Estimated by a model fitted to DFT

{"formula": "α-Al2O3", "case": "single O interstitial and the Ta_Al substitutional defect side by side", "xc": "ML-estimated HSE06", "remark": "shallow levels aren't counted", "ε(0/-1) measured down from the conduction band edge [eV]": 2.22}
{"formula": "hexagonal BN", "case": "N_B-Nb_B pair", "xc": "surrogate HSE06", "remark": "shallow levels aren't counted", "E_C − ε(+1/0) [eV]": 2.93}
{"formula": "fluorite CaF2", "case": "Mg on Ca's site next to Y on Ca's site", "xc": "estimated HSE06", "remark": "shallow levels aren't counted", "+1/0 transition level relative to the CBM (downward) [eV]": 0.8}
{"formula": "monoclinic HfO2", "case": "nearest-neighbour configuration of the Cu interstitial and a single Hf vacancy", "xc": "surrogate HSE06", "remark": "shallow levels aren't counted", "energy of the +2/+1 transition below the conduction band bottom [eV]": 4.75}
{"formula": "zinc-blende AlAs", "sg": "F-43m", "case": "nearest-neighbour pair of F on the As sublattice and N on the As sublattice", "xc": "ML-estimated HSE06", "remark": "shallow levels aren't counted", "+1/0 transition level relative to the CBM (downward) [eV]": 1.11}
{"formula": "4H-SiC", "case": "Sc at a C site beside Bi on the Si site", "xc": "ML-predicted HSE06", "remark": "shallow levels aren't counted", "charge transition level (0/-2) below the conduction band minimum [eV]": 0.28}
{"formula": "A-type La2O3", "case": "Ag_La substitution next to Sr substituting for La", "xc": "estimated HSE06", "remark": "shallow levels aren't counted", "energy of the -1/-3 transition below the conduction band bottom [eV]": 3.89}
{"formula": "bulk 2H-MoS2", "case": "La on Mo's site next to N on S's site", "xc": "ML-estimated HSE06", "remark": "shallow levels aren't counted", "transition level below conduction band (0/-1) [eV]": 0.84}